# Output of a DFT surrogate

| compound | space group | case | theory | remark | result |
|---|---|---|---|---|---|
| Ho$_{3}$Ti$_{2}$Ge$_{3}$ | Pnma, No. 62 | (011)-oriented surface | ML-r2SCAN | - | work function 3.28 eV |
| Li$_{6}$Zn$_{3}$Si$_{3}$S$_{4}$O$_{8}$ | P2$_{1}$, No. 4 | - | ML-GW (G0W0@r2SCAN) | - | predicted bandgap energy 5.90 eV |
| BaZn$_{7}$Mg$_{4}$S$_{12}$ | P3m1, No. 156 | (01-11)-oriented surface | ML-r2SCAN | - | γ$_{surf}$ 0.55 J/m^2 |
| NbRh$_{3}$(100) contact to MgSb$_{2}$O$_{6}$(100) | - | - | ML-r2SCAN+rVV10 with HSE06 band edges | this method failed a lab check | φ$_{Bn}$ -0.02 eV |
| a-W$_{0.9}$Al$_{0.1}$O$_{2.85}$ | - | - | ML-r2SCAN+rVV10 | a learned potential made the glass | elastic modulus (E) 38.2 GPa |
| P9H4N3OSTl | P2_1/c | - | ML-r2SCAN+rVV10 | - | effective mass of electrons 1.96 m₀ |
| Cs$_{3}$Y$_{2}$ScP$_{6}$Se$_{3}$S$_{18}$ | Amm2, No. 38 | - | ML-HSE06 | - | predicted bandgap energy 2.93 eV |
| Ca$_{4}$SiP | I4$_{1}$/amd, No. 141 | (001)-oriented surface | ML-r2SCAN | - | work function 2.78 eV |
| Ba$_{8}$ZrSn$_{7}$O$_{24}$ | I4mm, No. 107 | barium vacancy migration, ion charge: 2, path: the easiest | ML-r2SCAN on a learned potential's paths | - | E$_{mig}$ 4.26 eV |
| amorphous Hf0.6Tm0.4O1.8 on 4H-SiC | - | - | ML-r2SCAN with hybrid band edges | a learned potential made the glass; this method failed a lab check; 4f levels left out | electron barrier height 0.63 eV |
| Mo$_{3}$N$_{2}$ | R-3m, No. 166 | interstitial nitrogen diffusion, path: the easiest | ML-r2SCAN on a learned potential's paths | - | E$_{mig}$ 2.46 eV |
| a-Si$_{0.5}$Mg$_{0.32}$Li$_{0.18}$O$_{1.41}$ | - | - | ML-r2SCAN | a learned potential made the glass | low-frequency dielectric constant 6.58 |
| LiF(100) deposited on Ag$_{5}$SbS$_{4}$(010) | - | - | ML-r2SCAN+rVV10 with HSE06 band edges | - | barrier height for holes going from LiF to Ag$_{5}$SbS$_{4}$ -3.31 eV |
| AsRuS | C2/m, No. 12 | (21-5)-oriented surface | ML-r2SCAN+rVV10 | - | γ$_{surf}$ 1.47 J/m^2 |
| Be$_{2}$As$_{3}$P | P2, No. 3 | (22-1)-oriented surface, from the bulk band edges | ML-r2SCAN | - | valence band maximum below the vacuum level 5.32 eV |
| Ga$_{2}$In$_{3}$ | P-3m1, No. 164 | point defect V$_\text{In}^{×}$, In-rich | ML-r2SCAN | - | formation energy E$_{f}$ 0.23 eV |